formula	space group	system	method	energy of formation [eV]
Ba3MgIr2O9	P-3m1	neutral oxygen vacancy, O-rich growth conditions	ML-r2SCAN meta-GGA	2.97
Li2LaYSe4	Cm	neutral lithium vacancy, Li-rich growth conditions	ML-r2SCAN+rVV10	2.93
SP2B7	P21	neutral sulfur vacancy, S-rich growth conditions	ML-r2SCAN+U	4.26
SmScHgTl	F-43m	neutral mercury vacancy, Hg-rich growth conditions	ML-r2SCAN meta-GGA	1.30
HfSn3O5	Pcca	neutral oxygen vacancy, O-rich growth conditions	ML-HSE06 hybrid DFT	4.50
Gd4Fe3O12	P-1	neutral oxygen vacancy, O-rich growth conditions	ML-r2SCAN meta-GGA	1.50
YIn2N3	C2/m	neutral N vacancy, N-rich	ML-r2SCAN meta-GGA	1.45
MoFe4In3	P4/mmm	neutral iron vacancy, Fe-rich growth conditions	ML-r2SCAN meta-GGA	0.16
Tl2HgSiSe4	I-42m	neutral Se vacancy, Se-rich	ML-r2SCAN+rVV10	1.67
Co4P5	P21/m	neutral phosphorus vacancy, P-rich growth conditions	ML-r2SCAN meta-GGA	2.05
HfAl8C7	R3m	neutral aluminum vacancy, Al-rich growth conditions	ML-r2SCAN meta-GGA	3.75
YNi3B2	P6/mmm	neutral yttrium vacancy, Y-rich growth conditions	ML-r2SCAN meta-GGA	2.68
Rb2RuCl6	Fm-3m	neutral Ru vacancy, Ru-rich	ML-r2SCAN+rVV10	4.48
ThCoSi2	I4/mmm	neutral Si vacancy, Si-rich	ML-r2SCAN meta-GGA	1.78
ZrNi4Au	F-43m	neutral gold vacancy, Au-rich growth conditions	ML-r2SCAN meta-GGA	1.94
C9H7BrN2O	P21/c	neutral N vacancy, N-rich	ML-r2SCAN meta-GGA	1.22
Al3CuN	Imma	neutral N vacancy, N-rich	ML-r2SCAN meta-GGA	3.48
HfTaCN	P4/mmm	neutral nitrogen vacancy, N-rich growth conditions	ML-r2SCAN meta-GGA	2.05
ZnB6O10	P21/c	neutral B vacancy, B-rich	ML-r2SCAN meta-GGA	9.69
Ti29N31	P4/mmm	neutral nitrogen vacancy, N-rich growth conditions	ML-r2SCAN meta-GGA	1.22
LaGaO3	P21/c	neutral oxygen vacancy, O-rich growth conditions	ML-r2SCAN meta-GGA	4.32
NbB3Mo8C2	Cmcm	neutral molybdenum vacancy, Mo-rich growth conditions	ML-r2SCAN meta-GGA	2.07
TaNiSi	Pnma	neutral nickel vacancy, Ni-rich growth conditions	ML-r2SCAN meta-GGA	1.83
Th2Cr4Si5	Ibam	neutral thorium vacancy, Th-rich growth conditions	ML-r2SCAN meta-GGA	3.56